Compound  Space group  Case  Method  Formation energy E_f [eV]
iron mercury sulfide (Fe4HgS2)  #63  neutral sulfur vacancy defect, S-rich  ML-r2SCAN meta-GGA  2.5
calcium hafnium nitride (CaHfN2)  #29  neutral nitrogen vacancy defect, N-rich  ML-r2SCAN meta-GGA  4.0
GaCu4SiNi4Rh2  #1  neutral rhodium vacancy defect, Rh-rich  ML-r2SCAN meta-GGA  1.2
La3FeBi4At2Au3  P21212  neutral Au vacancy, Au-rich  ML-r²SCAN+rVV10  0.6
lanthanum aluminum gallium sulfide (La20Al3Ga2S10)  #63  neutral sulfur vacancy defect, S-rich  ML-r2SCAN meta-GGA  5.1
barium zinc antimonide (BaZnSb2)  #139  neutral zinc vacancy defect, Zn-rich  ML-r²SCAN+rVV10  0.7
GeMoO5  #15  neutral germanium vacancy defect, Ge-rich  ML-r²SCAN+U  8.3
AsScSe  C2221  neutral Sc vacancy, Sc-rich  ML-r²SCAN+rVV10  6.0
MgZn3Se4  P-43m  neutral Mg vacancy, Mg-rich  ML-r²SCAN+rVV10  5.2
intermetallic Mg2Co2AgAl5  #127  neutral cobalt vacancy defect, Co-rich  ML-r2SCAN meta-GGA  1.3
C14H13N5OCd  #2  neutral oxygen vacancy defect, O-rich  ML-r²SCAN+rVV10  3.2
aluminum indium ruthenium oxide (Al4InRu3O14)  #53  neutral oxygen vacancy defect, O-rich  ML-r2SCAN meta-GGA  3.0
SrCuSb2O7  Pnma  neutral Sb vacancy, Sb-rich  ML-r2SCAN meta-GGA  9.5
GeSi3  #160  neutral germanium vacancy defect, Ge-rich  ML-r2SCAN meta-GGA  3.8
CaWO4  P2/c  neutral W vacancy, W-rich  ML-r2SCAN meta-GGA  13.5
intermetallic Pt4Ga7  #215  neutral gallium vacancy defect, Ga-rich  ML-r2SCAN meta-GGA  1.4